A fitted model's guesses (not first-principles results)

amorphous Co75Pb8Ta11N6 by ML-r2SCAN (remark: a learned potential made the glass) -> formation energy 0.13 eV/atom
Sr$_3$Nb on amorphous hafnium oxide by ML-r2SCAN (remark: a learned potential made the glass) -> unrelaxed work of separation 2.69 J/m²
S$_6$Ta$_2$Zn (P$\bar{3}$1m, #162) by ML-HSE06 -> estimated band gap 0.82 eV
ZrP2Se6 (R3), (01-12) surface by ML-r2SCAN -> ionization potential 6.08 eV
CaCuH$_6$N$_2$O$_8$P$_{14}$ (P2$_1$/c, #14) by ML-HSE06 -> estimated band gap 2.66 eV
MnRuPtAl (F-43m), Pt and Ru on each other's sites, charge: 0 by ML-r2SCAN -> energy to exchange two nearby atoms -0.03 eV
β-(Al$_{0.625}$Ga$_{0.375}$)$_2$O$_3$–β-Al$_{0.25}$In$_{0.5}$Ga$_{1.25}$O$_3$ heterointerface (substrate: β-Ga$_2$O$_3$($\bar{2}$01)) by an ML model of a dielectric-dependent hybrid with spin–orbit coupling (remark: this method failed a lab check) -> hole barrier from the first layer into the second -0.63 eV
La5Si3 on AlGaN2(000-1) by ML-r²SCAN with HSE06 band edges (remark: this method failed a lab check) -> electron barrier 2.10 eV
O in Cu at 700 K by ML-r2SCAN -> free energy of segregation to grain boundaries -0.82 eV
silicon(110) with a HfMo$_2$ overlayer by ML-r²SCAN with HSE06 band edges (remark: this method failed a lab check) -> electron barrier 0.36 eV
S$_2$Zr (P$\bar{3}$m1, #164), $\mathrm{Ho_{Zr}}$ defect by ML-r²SCAN+rVV10 with HSE06 band edges (remark: further charges may be stable; 4f levels left out) -> transition level above valence band (0/-1) 0.00 eV
Gd$_4$ReH$_9$C$_4$Br (Imm2, #44) by ML-r²SCAN+rVV10 -> mean electron mass 4.1 electron masses
At$_3$Cd$_7$Mg$_7$MoPo$_{14}$ (R3m, #160), at 300 K by ML-r²SCAN+rVV10 -> isotopically pure lattice thermal conductivity 1.08 W/(m K)
O-terminated diamond(001) with a ZrNi$_2$Ga overlayer by ML-r²SCAN with HSE06 band edges (remark: this method failed a lab check) -> electron barrier 3.33 eV
BInN$_2$ (Pmc2$_1$, #26), boron–indium anti-site defect pair, charge: 0 by ML-r2SCAN -> energy to exchange two nearby atoms 1.87 eV
cadmium selenide (10$\bar{1}$0) with an AuGa$_2$ overlayer by ML-r2SCAN -> interface energy 0.45 J/m²
Ca$_3$HfO$_9$Si$_2$ (P2$_1$/c, #14) by ML-r2SCAN -> electronic permittivity by r2SCAN 3.11
Mo3Tc on amorphous Al2O3 by ML-r2SCAN (remark: a learned potential made the glass; this method failed a lab check) -> effective work function 4.01 eV
BiMgO$_5$P(110) (P2$_1$/c, #14) by ML-r2SCAN -> surface energy 0.81 J/m²
Co$_9$Si$_3$Tc$_2$V$_4$ (Cmmm, #65) by ML-r2SCAN -> plasma frequency 2.29 eV
K2Y2ZrSe6 (C2/m) by ML-r²SCAN+rVV10 -> mean lattice thermal conductivity with one isotope of each element at 300 K by the Boltzmann equation in r2SCAN 2.27 W/(m K)
film of Pd$_3$Sn(110) (Pm$\bar{3}$m) on zinc silicon arsenide (100) (I$\bar{4}$2d) by ML-r²SCAN+rVV10 with HSE06 band edges (remark: this method failed a lab check) -> electron barrier 1.23 eV
CuGaSnSe4 (I-4) by ML-r²SCAN+rVV10 -> bulk modulus 42.2 GPa
Au$_3$Ba$_4$CaSn$_2$V$_8$ (P$\bar{3}$m1, #164) by ML-r2SCAN -> plasma frequency 1.78 eV
amorphous AlSiZrO$_x$ (Al:Si:Zr = 41:40:19) by ML-r2SCAN (remark: a learned potential made the glass) -> static dielectric constant 8.0
SSc$_2$Se$_2$ (Immm, #71), neutral $\mathrm{V_{S}}$ defect, S-rich by ML-r2SCAN -> defect formation energy 4.34 eV
EuYbAsBr (R3m) by ML-r²SCAN+rVV10 -> energy of formation -1.78 eV per atom
PbTiO3/K0.5Na0.5TaO3 on KTaO3(001) by an ML model of a dielectric-dependent hybrid with spin–orbit coupling (remark: this method failed a lab check) -> hole barrier from the first layer into the second 1.19 eV
Ba$_2$CsFO$_4$Si (I4/mcm, #140) by ML-r2SCAN -> static permittivity 12.4
largely disordered ZrTl on amorphous alumina, with 4.5 O/nm² at the interface by ML-r2SCAN (remark: a learned potential made the glass) -> unrelaxed work of separation 2.97 J/m²
Ag$_6$Ge$_4$P$_{12}$STh$_6$ (I$\bar{4}$3m, #217), temperature: 300 by ML-r2SCAN -> mean lattice thermal conductivity with one isotope of each element at 300 K by the Boltzmann equation in r2SCAN 1.29 W/(m K)
AgMgSiTe3 (10-1) (C2/m, #12), from the bulk band edges by ML-HSE06 -> ionization potential 5.42 eV